Learned estimates of DFT results (not simulated directly)

ML-r2SCAN run on orthorhombic Pa2Ge2O9 (space group No. 59), (001) surface plane finished: ionization potential = 7.54 eV
ML-r2SCAN run on orthorhombic CuRb2Br3 (space group No. 62), (110) surface plane finished: ionization potential = 4.04 eV
ML-r2SCAN run on monoclinic Ga2NaCa3O8 (space group No. 15), (010) surface plane finished: ionization potential = 4.98 eV
ML-r2SCAN run on Mg2HgTe3 (space group Imm2), (001) surface finished: ionization potential = 5.97 eV
ML-r2SCAN+rVV10 run on triclinic ZnAlLa2Ba2O2F11 (space group No. 2), (010) surface plane finished: ionization potential = 6.57 eV
ML-r2SCAN run on rhombohedral Bi2MnZrK2O8 (space group No. 166), (10-110) surface plane finished: ionization potential = 4.32 eV
ML-r2SCAN+rVV10 run on Li2BeCl4 (space group P21/c), (100) surface finished: ionization potential = 7.94 eV
ML-r2SCAN run on monoclinic AuGaNpS4 (space group No. 4), (10-1) surface plane finished: ionization potential = 5.98 eV
ML-r2SCAN+rVV10 run on monoclinic C22H14Cl2O (space group No. 7), (011) surface plane finished: ionization potential = 5.23 eV
ML-r2SCAN+D4 run on tetragonal Cu4I3Br (space group No. 121), (001) surface plane finished: ionization potential = 5.02 eV
ML-r2SCAN run on tetragonal SnSrCl4 (space group No. 129), (001) surface plane finished: ionization potential = 6.74 eV
ML-r2SCAN run on LaB3O6 (space group Ibam), (011) surface finished: ionization potential = 7.07 eV
ML-r2SCAN run on K3SnCl5 (space group P21/c), (10-1) surface finished: ionization potential = 5.57 eV
ML-r2SCAN+rVV10 run on BaPd2Se3 (space group P41212), (110) surface finished: ionization potential = 4.27 eV
ML-r2SCAN+rVV10 run on monoclinic ZrTiO4 (zirconium titanate) (space group No. 13), (010) surface plane finished: ionization potential = 8.10 eV
ML-PBEsol run on orthorhombic Cd2SiO4 (cadmium orthosilicate) (space group No. 62), (210) surface plane finished: ionization potential = 6.58 eV
ML-r2SCAN run on orthorhombic Gd2MgO4 (space group No. 63), (130) surface plane finished: ionization potential = 4.76 eV
ML-r2SCAN+rVV10 run on hexagonal NbWTaKSe6 (space group No. 174), (0001) surface plane finished: ionization potential = 2.35 eV
ML-r2SCAN+rVV10 run on hexagonal CoCaSeS (space group No. 186), (10-10) surface plane finished: ionization potential = 5.05 eV
ML-r2SCAN run on CaNiO2 (space group Pnma), (101) surface finished: ionization potential = 3.24 eV
ML-r2SCAN run on cubic VGaBa2O6 (space group No. 225), (311) surface plane finished: ionization potential = 5.14 eV
ML-r2SCAN run on triclinic C10H22N4O8 (space group No. 1), (10-1) surface plane finished: ionization potential = 5.78 eV
ML-r2SCAN+rVV10 run on monoclinic Al6Ge2SbTeSe8 (space group No. 8), (010) surface plane finished: ionization potential = 5.28 eV
ML-r2SCAN+rVV10 run on rhombohedral Ba2AsBr (space group No. 166), (01-12) surface plane finished: ionization potential = 3.06 eV
ML-r2SCAN run on Ra3TeO6 (space group R-3), (11-20) surface finished: ionization potential = 3.84 eV
ML-r2SCAN run on AlCrSe3 (space group Pnma), (001) surface finished: ionization potential = 5.88 eV
ML-r2SCAN run on cubic Ti2Pm2O7 (space group No. 227), (110) surface plane (remark: 4f levels left out) finished: ionization potential = 5.82 eV
ML-r2SCAN+rVV10 run on orthorhombic MnRaS2 (space group No. 63), (100) surface plane finished: ionization potential = 4.33 eV
ML-r2SCAN run on monoclinic Dy2InNa4Si3O12Br (space group No. 9), (010) surface plane (remark: 4f levels left out) finished: ionization potential = 5.51 eV
ML-r2SCAN+rVV10 run on monoclinic Bi3Sr6Sb (space group No. 14), (111) surface plane finished: ionization potential = 3.06 eV
ML-r2SCAN run on orthorhombic K2ZnF4 (potassium tetrafluorozincate) (space group No. 55), (010) surface plane finished: ionization potential = 5.94 eV
ML-r2SCAN+rVV10 run on monoclinic PuAc2Tl3S6 (space group No. 12), (130) surface plane finished: ionization potential = 4.10 eV